Machine-learned estimates follow: all values approximate what the named method would give, and none is a calculation or measurement. Some random noise has been added.

With ML-predicted HSE06, the binding energy (positive if they attract) (between neutral defects) for a complex of interstitial vanadium and interstitial sodium in monoclinic hafnium dioxide (P2$_1$/c) is 0.94 eV.
Note on a complex of interstitial F and a Ni atom occupying a Zn lattice site (F_i–Ni_Zn) in cubic zinc selenide: binding energy (positive if they attract) (between neutral defects) with ML-predicted HSE06 is 2.4 eV.
For the Au–Pd complex (Auᵢ–Pd(Hf)) in ferroelectric orthorhombic hafnia, the binding energy for neutral defects (positive = bound) expected from ML-predicted HSE06 is 3.42 eV.
The value we adopt for the ML-predicted HSE06 binding energy (positive if they attract) (between neutral defects) of a defect pair of a vacant O site and interstitial Cr in rhombohedral LaAlO3 is about 2.60 eV.
Q: What is the ML-predicted HSE06 binding energy E$_{b}$ for neutral defects (energy cost of separating the pair) for the complex formed by an As dopant on a Zn site and a Cl interstitial in wurtzite zinc oxide? A: 3.6 eV.
With ML-predicted HSE06, the binding energy (positive if they attract) (between neutral defects) for bismuth incorporated on the nitrogen sublattice neighboring a nitrogen-site vacancy in wurtzite AlN is about 0.9 eV.
For the complex formed by an interstitial fluorine atom and an interstitial molybdenum atom in ceria (cerium(IV) oxide) (No. 225), ML-predicted HSE06 gives the complex binding energy for neutral defects (positive = bound) as 2.69 eV.
Going by ML-predicted HSE06, the pairing energy for neutral defects (positive if bound) for Sc on Hf's site next to Si on O's site in HfZrO4 (Pc, an ordered alloy) should be about 1.6 eV.
For the Eb (neutral defects, positive if bound) of the H-W pair (H_C–W_i) in diamond (carbon), ML-predicted HSE06 yields 10.2 eV.
Evaluating the Eb for neutral defects (positive means attraction) for the Re_Mg–Fe_Mg center in cubic MgO (magnesium oxide) (Fm-3m) with ML-predicted HSE06 gives 1.44 eV.
Entry for a Mo_In-Sb_P pair in zinc-blende InP (F-43m): ML-predicted HSE06 association energy for neutral defects (positive means attraction) = 0.2 eV.
In the ML-predicted HSE06 description of a scandium interstitial paired with a substitutional tin impurity at the gallium site in CuAu-type InGaAs2 (compositionally ordered alloy), the pair binding energy for neutral pair from neutral constituents (positive means attraction) is -0.12 eV.
For the Mo_Sc-Ruᵢ associate in C-type Sc₂O₃, we find the ML-predicted HSE06 E_bind for neutral pair from neutral constituents (> 0 is attractive) to be 1.03 eV.
The ML-predicted HSE06 value of the binding energy (neutral defects, positive = bound) for H at the O position neighboring interstitial O in rutile (titanium dioxide) is about 4.1 eV.
When the boron-niobium pair (B_Si–Nb_i) in 3C-SiC is treated with ML-predicted HSE06, the binding energy Eb (neutral defects, positive means attraction) is 3.32 eV.
Note on a nearest-neighbor Br(N)–C(N) pair in AlN: pairing energy for neutral pair from neutral constituents (positive = bound) with ML-predicted HSE06 is 4.8 eV.
